Task: estimate the ML-r2SCAN+rVV10 result for CsK<sub>3</sub>In<sub>3</sub>Bi<sub>2</sub>As<sub>2</sub>Pd [P4/nmm, No. 129].
Answer: Drude plasma energy ħΩ_p 2.95 eV

Task: estimate the ML-DFT (r2SCAN) result for Ag<sub>4</sub>Zn<sub>4</sub>In [I4/mmm, No. 139].
Answer: Drude plasma energy ħΩ_p 8.05 eV

Task: estimate the ML-DFT (r2SCAN) result for Ce<sub>2</sub>Ti<sub>2</sub>GaS<sub>8</sub> [C2, No. 5].
Answer: Drude plasma energy ħΩ_p 0.50 eV

Q: What does ML-DFT (r2SCAN) give for Zr<sub>8</sub>P<sub>3</sub>Pd [P1, No. 1]?
A: The Drude plasma energy ħΩ_p is 2.09 eV.

Q: What does ML-DFT (r2SCAN) give for Hf<sub>2</sub>Pt<sub>9</sub>Ga [P4/mmm, No. 123]?
A: The Drude plasma energy ħΩ_p is 2.72 eV.

Task: estimate the ML-DFT (r2SCAN) result for CaInAgGe [F-43m].
Answer: Drude plasma energy ħΩ_p 4.16 eV

Q: What does ML-DFT (r2SCAN) give for La<sub>5</sub>Zr<sub>2</sub>Cu [I4/mcm, No. 140]?
A: The Drude plasma energy ħΩ_p is 2.44 eV.

Task: estimate the ML-DFT (r2SCAN) result for Ca<sub>7</sub>Ni<sub>23</sub>GeRu<sub>14</sub>C<sub>7</sub> [Pmma, No. 51].
Answer: Drude plasma energy ħΩ_p 2.35 eV

Task: estimate the ML-DFT (r2SCAN) result for YTi<sub>7</sub>Mn<sub>3</sub>C<sub>5</sub> [P6<sub>3</sub>/mmc, No. 194].
Answer: Drude plasma energy ħΩ_p 1.95 eV

Q: What does ML-DFT (r2SCAN) give for PdPtCuIn [F-43m]?
A: The Drude plasma energy ħΩ_p is 7.21 eV.

Q: What does ML-DFT (r2SCAN) give for Zr<sub>4</sub>Ni<sub>2</sub>Ga<sub>5</sub> [P3m1, No. 156]?
A: The Drude plasma energy ħΩ_p is 2.36 eV.

Task: estimate the ML-DFT (r2SCAN) result for MnFeCo<sub>2</sub>Ir<sub>3</sub>Pd<sub>2</sub> [Pmmn, No. 59].
Answer: Drude plasma energy ħΩ_p 3.39 eV

Q: What does ML-DFT (r2SCAN) give for LaPd<sub>2</sub>B<sub>2</sub>N [I4/mmm, No. 139]?
A: The Drude plasma energy ħΩ_p is 4.83 eV.

Task: estimate the ML-DFT (r2SCAN) result for Cs<sub>3</sub>VFe<sub>2</sub>Ni<sub>9</sub>Au<sub>4</sub> [R3m, No. 160].
Answer: Drude plasma energy ħΩ_p 2.44 eV

Task: estimate the ML-DFT (r2SCAN) result for Ba4Mg3Ga [P4/mmm].
Answer: Drude plasma energy ħΩ_p 3.21 eV

Q: What does ML-r2SCAN, from the Fermi surface give for ScAlB<sub>4</sub> [P6/mmm, No. 191]?
A: The average plasma frequency is 5.48 eV.

Q: What does ML-DFT (r2SCAN) give for ZrNb<sub>2</sub>Fe<sub>4</sub>Si [R3m, No. 160]?
A: The Drude plasma energy ħΩ_p is 2.09 eV.

Q: What does ML-DFT (r2SCAN) give for Ca<sub>2</sub>Zr<sub>3</sub>Mg<sub>5</sub> [Ibam, No. 72]?
A: The Drude plasma energy ħΩ_p is 2.11 eV.

Q: What does an ML model of the bands' velocities (r2SCAN, with PBEsol's spin-orbit correction) give for DyMg<sub>2</sub>Au<sub>4</sub> [I4/mmm, No. 139]?
A: The r2SCAN plasma frequency is 4.93 eV.

Q: What does ML-DFT (r2SCAN) give for In<sub>5</sub>Cu<sub>3</sub> [Cmmm, No. 65]?
A: The Drude plasma energy ħΩ_p is 7.72 eV.

Task: estimate the ML-r2SCAN, from the Fermi surface result for PdAu15 [I41md].
Answer: average plasma frequency 7.41 eV

Task: estimate the ML-DFT (r2SCAN) result for Sr2Ca5Ni7AgB2 [P-6].
Answer: Drude plasma energy ħΩ_p 2.49 eV

Task: estimate the ML-r2SCAN, from the Fermi surface result for Ba<sub>2</sub>Au<sub>2</sub>Ga [C2/c, No. 15].
Answer: average plasma frequency 2.60 eV

Q: What does ML-r2SCAN, from the Fermi surface give for LaNb<sub>2</sub>Ge<sub>2</sub> [Cmmm, No. 65]?
A: The average plasma frequency is 3.42 eV.

Q: What does ML-DFT (r2SCAN) give for FeSn<sub>8</sub>Ni<sub>2</sub> [C2/m, No. 12]?
A: The Drude plasma energy ħΩ_p is 3.54 eV.

Task: estimate the ML-DFT (r2SCAN) result for CaTa<sub>5</sub>ZnCu<sub>4</sub>Rh<sub>3</sub> [Pm, No. 6].
Answer: Drude plasma energy ħΩ_p 2.78 eV

Task: estimate the ML-DFT (r2SCAN) result for La<sub>2</sub>Ni<sub>3</sub>GaSi<sub>4</sub> [P-4m2, No. 115].
Answer: Drude plasma energy ħΩ_p 4.17 eV

Task: estimate the ML-DFT (r2SCAN) result for AgIr<sub>2</sub>Ru [P4mm, No. 99].
Answer: Drude plasma energy ħΩ_p 6.01 eV

Task: estimate the ML-DFT (r2SCAN) result for ScCuZn<sub>2</sub> [F-43m, No. 216].
Answer: Drude plasma energy ħΩ_p 5.18 eV

Task: estimate the ML-DFT (r2SCAN) result for Tb<sub>2</sub>Zn<sub>3</sub>Ge<sub>6</sub> [Cmcm, No. 63].
Answer: Drude plasma energy ħΩ_p 2.79 eV

Task: estimate the ML-DFT (r2SCAN) result for MoZnC<sub>2</sub> [P4/mmm, No. 123].
Answer: Drude plasma energy ħΩ_p 5.63 eV

Q: What does ML-r2SCAN+rVV10 give for Ca<sub>2</sub>Bi<sub>5</sub>Sb<sub>3</sub> [C2/m, No. 12]?
A: The Drude plasma energy ħΩ_p is 3.21 eV.